Machine-learning estimates, not calculations

{"formula": "3C-SiC", "sg": "F-43m", "case": "As on C's site next to K on C's site", "xc": "ML-estimated HSE06", "pairing energy (positive if bound) for As_{C}• + K_{C}′ -> (As_{C}–K_{C})× [eV]": 0.68}
{"formula": "hexagonal La2O3", "sg": "P-3m1", "case": "Ge on La's site next to N on O's site", "xc": "surrogate HSE06", "pairing energy (positive if bound) for Ge_{La}• + N_{O}′ -> (Ge_{La}–N_{O})× [eV]": 0.93}
{"formula": "hafnium zirconate (HfZrO₄)", "sg": "#7", "case": "(C_{O} + Liᵢ) complex, an ordered alloy", "xc": "ML-estimated HSE06", "pairing energy (positive if bound) for C_{O}•••• + Liᵢ• -> (C_{O}–Liᵢ)••••• [eV]": -0.36}
{"formula": "α-gallium(III) nitride", "case": "(In_{Ga} + V_{Ga}) complex", "xc": "ML-HSE06", "pairing energy (positive if bound) for In_{Ga}× + V_{Ga}′′′ -> (In_{Ga}–V_{Ga})′′′ [eV]": 0.09}
{"formula": "CuAu-I ordered InGaAs₂", "case": "(Al_{In} + Mg_{In}) complex, an ordered alloy", "xc": "estimated HSE06", "pairing energy (positive if bound) for Al_{In}× + Mg_{In}′ -> (Al_{In}–Mg_{In})′ [eV]": -0.03}
{"formula": "monoclinic ZrO2", "sg": "P21/c", "case": "Y on Zr's site next to Zr on O's site", "xc": "ML-estimated HSE06", "pairing energy (positive if bound) for Y_{Zr}′ + Zr_{O}• -> (Y_{Zr}–Zr_{O})× [eV]": 0.63}
{"formula": "wurtzite AlN", "sg": "P63mc", "case": "As on N's site next to La on Al's site", "xc": "ML-HSE06", "pairing energy (positive if bound) for E_F at the CBM [eV]": -0.07}
{"formula": "zinc-blende indium(III) phosphide", "sg": "#216", "case": "(Al_{In} + Mg_{In}) complex", "xc": "ML-HSE06", "pairing energy (positive if bound) for E_F at the VBM [eV]": -0.01}
{"formula": "α-quartz silicon dioxide", "sg": "#154", "case": "(Ag_{Si} + As_{Si}) complex", "xc": "estimated HSE06", "pairing energy (positive if bound) for neutral pair from neutral constituents [eV]": 4.28}
{"formula": "cubic diamond (carbon)", "case": "(N_{C} + Si_{C}) complex", "xc": "ML-HSE06", "pairing energy (positive if bound) for E_F at midgap [eV]": 1.14}
{"formula": "indium gallium zinc oxide (InGaZnO₄)", "sg": "#10", "case": "(Zn_{Ga} + Oᵢ) complex, an ordered alloy", "xc": "estimated HSE06", "pairing energy (positive if bound) for Zn_{Ga}× + Oᵢ• -> (Zn_{Ga}–Oᵢ)• [eV]": 0.47}
{"formula": "MgO", "sg": "Fm-3m", "case": "Sn on Mg's site next to Sr on Mg's site", "xc": "surrogate HSE06", "pairing energy (positive if bound) for Sn_{Mg}′ + Sr_{Mg}× -> (Sn_{Mg}–Sr_{Mg})′ [eV]": 0.19}
{"formula": "wurtzite zinc(II) oxide", "sg": "#186", "case": "(Mn_{Zn} + Liᵢ) complex", "xc": "ML-HSE06", "pairing energy (positive if bound) for neutral pair from neutral constituents [eV]": 0.08}
{"formula": "zinc-blende ZnS", "sg": "F-43m", "case": "C on Zn's site next to P on Zn's site", "xc": "ML-predicted HSE06", "pairing energy (positive if bound) for C_{Zn}•• + P_{Zn}• -> (C_{Zn}–P_{Zn})••• [eV]": -0.25}
{"formula": "monoclinic hafnium dioxide", "sg": "#14", "case": "(W_{Hf} + Kᵢ) complex", "xc": "ML-predicted HSE06", "pairing energy (positive if bound) for W_{Hf}′ + Kᵢ′ -> (W_{Hf}–Kᵢ)′′ [eV]": 1.29}
{"formula": "2H-tungsten disulphide", "sg": "#194", "case": "(Si_{W} + Ta_{W}) complex", "xc": "estimated HSE06", "pairing energy (positive if bound) for E_F at the VBM [eV]": -0.01}
{"formula": "diamond-cubic Ge", "sg": "Fd-3m", "case": "N on Ge's site next to Zn on Ge's site", "xc": "ML-predicted HSE06", "pairing energy (positive if bound) for neutral pair from neutral constituents [eV]": 1.72}
{"formula": "HfSiO4", "sg": "I41/amd", "case": "Ga on Hf's site next to interstitial N", "xc": "estimated HSE06", "pairing energy (positive if bound) for Ga_{Hf}′ + Nᵢ′ -> (Ga_{Hf}–Nᵢ)′′ [eV]": 0.01}
{"formula": "rutile (titania)", "case": "(Hf_{Ti} + Nb_{Ti}) complex", "xc": "ML-estimated HSE06", "pairing energy (positive if bound) for Hf_{Ti}× + Nb_{Ti}• -> (Hf_{Ti}–Nb_{Ti})• [eV]": -0.04}
{"formula": "cuprite red copper oxide", "case": "Mg-on-Cu substitution paired with a B-on-Cu substitution", "xc": "surrogate HSE06", "pairing energy (positive if bound) for B_{Cu}× + Mg_{Cu}• -> (B_{Cu}–Mg_{Cu})• [eV]": 0.51}
{"formula": "diamond cubic elemental silicon", "case": "(P_{Si} + Mnᵢ) complex", "xc": "surrogate HSE06", "pairing energy (positive if bound) for P_{Si}• + Mnᵢ• -> (P_{Si}–Mnᵢ)•• [eV]": -0.32}
{"formula": "alpha-quartz GeO2", "sg": "P3121", "case": "I on O's site next to a vacancy of Ge", "xc": "ML-estimated HSE06", "pairing energy (positive if bound) for I_{O}× + V_{Ge}′′ -> (I_{O}–V_{Ge})′′ [eV]": 5.71}
{"formula": "beta-gallia", "case": "(C_{O} + Mo_{Ga}) complex", "xc": "surrogate HSE06", "pairing energy (positive if bound) for Fermi level at the host's own trapped hole's level [eV]": -3.16}
{"formula": "zinc-blende GaAs", "sg": "F-43m", "case": "Si on As's site next to Sr on Ga's site", "xc": "surrogate HSE06", "pairing energy (positive if bound) for Si_{As}′ + Sr_{Ga}• -> (Si_{As}–Sr_{Ga})× [eV]": 0.64}
{"formula": "2H-molybdenum(IV) sulfide", "sg": "#194", "case": "(C_{S} + Si_{S}) complex", "xc": "estimated HSE06", "pairing energy (positive if bound) for E_F at midgap [eV]": 1.32}
{"formula": "wurtzite beryllia", "case": "(Nb_{Be} + Liᵢ) complex", "xc": "ML-predicted HSE06", "pairing energy (positive if bound) for neutral pair from neutral constituents [eV]": 2.88}
{"formula": "zinc-blende SiGe", "sg": "F-43m", "case": "interstitial H next to interstitial Mn, an ordered alloy", "xc": "ML-predicted HSE06", "pairing energy (positive if bound) for Hᵢ′ + Mnᵢ•• -> (Hᵢ–Mnᵢ)• [eV]": 1.58}
{"formula": "cubic boron monoarsenide", "sg": "#216", "case": "(N_{As} + N_{As}) complex", "xc": "estimated HSE06", "pairing energy (positive if bound) for E_F at midgap [eV]": 0.04}
{"formula": "zinc telluride (ZnTe)", "sg": "#216", "case": "(Br_{Te} + Sr_{Zn}) complex", "xc": "estimated HSE06", "pairing energy (positive if bound) for E_F at the VBM [eV]": 0.42}
{"formula": "cubic yttrium(III) oxide", "sg": "#206", "case": "(Ge_{Y} + Mo_{Y}) complex", "xc": "ML-HSE06", "pairing energy (positive if bound) for Ge_{Y}′ + Mo_{Y}× -> (Ge_{Y}–Mo_{Y})′ [eV]": 0.48}
{"formula": "zinc-blende gallium(III) phosphide", "case": "(Ge_{Ga} + Na_{Ga}) complex", "xc": "surrogate HSE06", "pairing energy (positive if bound) for E_F at the CBM [eV]": 0.74}
{"formula": "α-Al2O3", "sg": "R-3c", "case": "Si on Al's site next to interstitial N", "xc": "ML-HSE06", "pairing energy (positive if bound) for Si_{Al}• + Nᵢ′ -> (Si_{Al}–Nᵢ)× [eV]": 0.87}